Learned estimates of DFT results (not first-principles results).

formula, space group, theory, result
Ca2RhZrO6, Fm-3m, ML-DFT (r2SCAN), interband ε2 (5 eV) 3.91
La21Ce3Ge4N16, P-6m2, ML-DFT (r2SCAN), reflectance (dip in reflectance) 28.8 %
Mg3Mn9Bi3N5 (magnesium manganese bismuth nitride), No. 215, ML-hybrid DFT (HSE06), refractive index 3.82
Y4Pt2Au, R-3m, ML-DFT (r2SCAN), wavelength (dip in reflectance) 423 nm
ScGe8TiN12, No. 2, ML-DFT (r2SCAN), volume 12.4 Å³/atom
Sr2Cd6GaSi, C2/m, ML-DFT (r2SCAN), rms Fermi velocity 6.16 ×10⁵ m/s
BP, No. 136, ML-DFT (r2SCAN), highest polar longitudinal frequency 848 cm-1
LiAgFe2Se4, I-4, ML-r2SCAN shifted to the HSE06 gap, birefringence at long wavelengths 0.050
C9H25NOPbSi2, No. 2, ML-r2SCAN+rVV10 shifted to the HSE06 gap, refractive index at long wavelengths 1.71
intermetallic Co7Pd6, No. 166, ML-DFT (r2SCAN), formation energy with spin-orbit coupling 0.03 eV/atom
Rb4H2FCl, No. 10, ML-r2SCAN+rVV10 shifted to the HSE06 gap, refractive index at 589 nm 1.57
Y2SeF4, R-3m, ML-r2SCAN+U and HSE06, ionic permittivity 10.3
TlInP2Se6, Pm, ML-DFT (r2SCAN), electron mass (along c) 0.64 m_e
intermetallic Rh8Zn, No. 139, ML-DFT (r2SCAN), reflectance (650 nm) 79.2 %
Ti6Ge2Si, P-62m, ML-DFT (r2SCAN), transverse sound speed 4.00 km/s
ZnBi2F8, P21/c, ML-r2SCAN + spin-orbit coupling, conduction spin splitting coefficient α 0.0000 eV Å
PuSc2GeSe2, No. 174, ML-DFT (r2SCAN), lead of parallel spins over the best other order -10 meV per magnetic atom
GdTaO4, P21/c, ML-r2SCAN+U, distance to the next valence band of its spin 0.012 eV
YNi4As2 (yttrium nickel arsenide), No. 166, ML-DFT (r2SCAN), magnetisation 0.031 T
Ra4LaO(BO3)3, No. 8, ML-DFT (r2SCAN), total infrared intensity 14287 km/mol
intermetallic Sr6RhCo, No. 163, ML-DFT (r2SCAN), mean sound speed 1.90 km/s
Ta2Nb2C3 (tantalum niobium carbide), No. 12, ML-DFT (r2SCAN), vibrational free energy (298 K) 40 meV/atom
ordered HoBi2I0.5Cl0.5O4, No. 8, ML-DFT (r2SCAN), electron polaron binding 64 meV
Rh4Pt3Ge (rhodium platinum germanide), No. 6, ML-DFT (r2SCAN), interband ε2 (5 eV) 6.19